{"formula": "orthorhombic silver dimolybdate (Ag2Mo2O7)", "sg": "Cmce", "xc": "ML-r2SCAN", "directionally averaged lattice thermal conductivity κl at 300 K for a monoisotopic composition (Peierls–Boltzmann equation, r2SCAN) [W m⁻¹ K⁻¹]": 0.97}
{"formula": "triclinic Li6Fe2Si5O16", "sg": "P1", "case": "at 300 K", "xc": "ML-r2SCAN", "kL (no isotope scattering) [W m⁻¹ K⁻¹]": 6.0}
{"formula": "monoclinic Cs4Ag2Te3", "sg": "Pm", "case": "at 300 K", "xc": "ML-r2SCAN+rVV10", "kL (no isotope scattering) [W m⁻¹ K⁻¹]": 0.34}
{"formula": "monoclinic CuPtF6", "sg": "C2", "case": "temperature: 300", "xc": "ML-r2SCAN", "directionally averaged lattice thermal conductivity κl at 300 K for a monoisotopic composition (Peierls–Boltzmann equation, r2SCAN) [W m⁻¹ K⁻¹]": 3.20}
{"formula": "triclinic Be3AlInP4", "sg": "P1", "xc": "ML-r2SCAN+rVV10", "directionally averaged lattice thermal conductivity κl at 300 K for a monoisotopic composition (Peierls–Boltzmann equation, r2SCAN) [W m⁻¹ K⁻¹]": 19.3}
{"formula": "Cs2BaSe2", "sg": "Immm", "xc": "ML-r2SCAN+rVV10", "directionally averaged lattice thermal conductivity κl at 300 K for a monoisotopic composition (Peierls–Boltzmann equation, r2SCAN) [W m⁻¹ K⁻¹]": 0.91}
{"formula": "La2HfTe4Se", "sg": "Pnma", "case": "at 300 K", "xc": "ML-r2SCAN", "kL (no isotope scattering) [W m⁻¹ K⁻¹]": 1.13}
{"formula": "monoclinic KPrPdSe3", "sg": "C2/m", "case": "at 300 K", "xc": "ML-r2SCAN", "kL (no isotope scattering) [W m⁻¹ K⁻¹]": 1.35}
{"formula": "tetragonal scandium tellurate (Sc2TeO6)", "sg": "P42/mnm", "case": "temperature: 300", "xc": "ML-r2SCAN+D4", "directionally averaged lattice thermal conductivity κl at 300 K for a monoisotopic composition (Peierls–Boltzmann equation, r2SCAN) [W m⁻¹ K⁻¹]": 18.8}
{"formula": "Rb2CoTe2", "sg": "Ibam", "case": "at 300 K", "xc": "ML-r2SCAN+rVV10", "kL (no isotope scattering) [W m⁻¹ K⁻¹]": 0.90}
{"formula": "rhombohedral zirconium nitride fluoride (ZrNF)", "sg": "R-3m", "case": "at 300 K", "xc": "ML-r2SCAN", "kL (no isotope scattering) [W m⁻¹ K⁻¹]": 7.9}
{"formula": "Cs4BiSb3", "sg": "P-1", "xc": "ML-r2SCAN", "directionally averaged lattice thermal conductivity κl at 300 K for a monoisotopic composition (Peierls–Boltzmann equation, r2SCAN) [W m⁻¹ K⁻¹]": 0.290}